Surrogate-model predictions

surrogate r2SCAN+rVV10 gives a P2<sub>1</sub>/c XeF<sub>3</sub> (11-1)/I4/mmm Ba<sub>2</sub>ZrO<sub>4</sub> (001) junction a work of separation per unit area of 0.95 J/m^2.

surrogate r2SCAN+rVV10 gives a Fm-3m Ni (111)/I-43m Pd<sub>16</sub>S<sub>7</sub> (110) junction a work of separation per unit area of 3.11 J/m^2.

surrogate r2SCAN+rVV10 gives the Sn (100)/Sn-terminated Zr<sub>2</sub>SnC (0001) (211 MAX type) interface (remark: this method has passed no lab check, and failed one on pairs that react) an interface separation energy of 1.52 J/m^2.

surrogate r2SCAN+rVV10 predicts that a P6<sub>3</sub>/mmc VP (10-10)/Fm-3m NaBr (100) junction (remark: this method failed a lab check: work of separation) has a work of separation per unit area of 0.23 J/m^2.

surrogate r2SCAN+rVV10 predicts that Fddd TiSi2(111) on I4/mcm Ta2Ni(211) has a work of separation per unit area of 4.65 J/m^2.

surrogate r2SCAN+rVV10 gives a F-43m AgI (110)/I4/mmm Ca<sub>4</sub>Sb<sub>2</sub>O (001) junction a work of separation per unit area of 0.56 J/m^2.

surrogate r2SCAN+rVV10 gives a Pnma PtSi (100)/P-62m CaAgP (0001) junction (remark: this method failed a lab check: work of separation) a work of separation per unit area of 1.7 J/m^2.

surrogate r2SCAN+rVV10 gives a Fm-3m Cu (111)/Fm-3m YP (100) junction a work of separation per unit area of 1.74 J/m^2.

surrogate r2SCAN+rVV10 predicts that I4/mcm Cr5B3(001) on Pnma LaGaO3(100) (remark: this method failed a lab check: work of separation) has a work of separation per unit area of 2.75 J/m^2.

surrogate r2SCAN+rVV10 predicts that a Fm-3m Co<sub>2</sub>FeSi (111)/P6<sub>3</sub>/m Nb<sub>3</sub>Se<sub>4</sub> (11-20) junction has a work of separation per unit area of 2.01 J/m^2.

surrogate r2SCAN+rVV10 predicts that P63/mmc Nb2GaC(0001) on P63/mmc Cr2AlC(10-10) has a work of separation per unit area of 3.25 J/m^2.

surrogate r2SCAN+rVV10 predicts that an I-42d CuAlS<sub>2</sub> (101)/I4/mmm Ba<sub>2</sub>ZrO<sub>4</sub> (110) junction has a work of separation per unit area of 1.24 J/m^2.

surrogate r2SCAN+rVV10 gives a Pm-3n Nb<sub>3</sub>Au (100)/Cmc2<sub>1</sub> Ca<sub>3</sub>Ti<sub>2</sub>O<sub>7</sub> (110) junction (remark: this method failed a lab check: work of separation) a work of separation per unit area of 2.09 J/m^2.

surrogate r2SCAN+rVV10 gives a P6<sub>3</sub>/mmc Pt<sub>2</sub>B (0001)/Fdd2 Ag<sub>2</sub>O<sub>3</sub> (010) junction (remark: this method failed a lab check: work of separation) a work of separation per unit area of 3 J/m^2.

surrogate r2SCAN+rVV10 predicts that a Fm-3m Th (110)/I4/mmm TiAl<sub>3</sub> (101) junction has a work of separation per unit area of 2.72 J/m^2.

surrogate r2SCAN+rVV10 gives a P6/mmm BaAg<sub>5</sub> (10-10)/Fm-3m CdO (100) junction (remark: this method failed a lab check: work of separation) a work of separation per unit area of 1.26 J/m^2.

surrogate r2SCAN+rVV10 gives Amm2 KNbO3(010) on P31c Si3N4(10-10) a work of separation per unit area of 2.38 J/m^2.

surrogate r2SCAN+rVV10 gives P4/mmm FePd(001) on P21/m HfSe3(001) (remark: this method failed a lab check: work of separation) a work of separation per unit area of 1.89 J/m^2.

surrogate r2SCAN+rVV10 gives a P4<sub>1</sub>32 Mo<sub>3</sub>Al<sub>2</sub>C (100)/Pn-3m Ag<sub>2</sub>O (100) junction (remark: this method failed a lab check: work of separation) a work of separation per unit area of 4.2 J/m^2.

surrogate r2SCAN+rVV10 gives a C2/m Nb<sub>2</sub>Se (001)/I4/mcm BaTe<sub>2</sub> (100) junction (remark: this method failed a lab check: work of separation) a work of separation per unit area of 0.82 J/m^2.

surrogate r2SCAN+rVV10 gives the Cu (001)/Ta-terminated TaN (0001) (ε-TaN structure) interface (remark: this method has passed no lab check, and failed one on pairs that react) an interface separation energy of 4.69 J/m^2.

surrogate r2SCAN+rVV10 gives an I4<sub>1</sub>md NbP (001)/R-3c Ti<sub>2</sub>O<sub>3</sub> (01-12) junction a work of separation per unit area of 2.7 J/m^2.

surrogate r2SCAN+rVV10 predicts that a Fm-3m HgPo (100)/Pm-3m BaSnO<sub>3</sub> (100) junction (remark: this method failed a lab check: work of separation) has a work of separation per unit area of 0.67 J/m^2.

surrogate r2SCAN+rVV10 predicts that Fm-3m Pb(100) on Fd-3m Si(100) (remark: this method failed a lab check: work of separation) has a work of separation per unit area of 1.23 J/m^2.

surrogate r2SCAN+rVV10 predicts that I41/amd ZrSiO4(100) on P63mc CdS(10-10) has a work of separation per unit area of 0.46 J/m^2.

surrogate r2SCAN+rVV10 predicts that the Pt<sub>3</sub>Sn (111)/HfGeO<sub>4</sub> (112) (scheelite type) interface (remark: this method failed a lab check: a work of adhesion's change between two substrates) has an interface separation energy of 1.31 J/m^2.

surrogate r2SCAN+rVV10 gives a P4/mmm CoPt (001)/Fm-3m ScSe (100) junction a work of separation per unit area of 2.64 J/m^2.

surrogate r2SCAN+rVV10 predicts that P63/mmc Os(0001) on Cmcm SrSn(001) has a work of separation per unit area of 2.33 J/m^2.

surrogate r2SCAN+rVV10 predicts that an I4/mmm In (101)/R-3c CaCO<sub>3</sub> (0001) junction (remark: this method failed a lab check: work of separation) has a work of separation per unit area of 0.33 J/m^2.

surrogate r2SCAN+rVV10 gives the Be (0001)/YSi (111) (CrB type) interface (remark: this method has passed no lab check, and failed one on pairs that react) an interface separation energy of 2.1 J/m^2.

surrogate r2SCAN+rVV10 gives a F-43m AlAs (111)A/R-3m KPrTe<sub>2</sub> (0001) junction a work of separation per unit area of 0.31 J/m^2.

surrogate r2SCAN+rVV10 predicts that a Fm-3m Rh (111)/Pbcn Mo<sub>2</sub>C (101) junction has a work of separation per unit area of 4.62 J/m^2.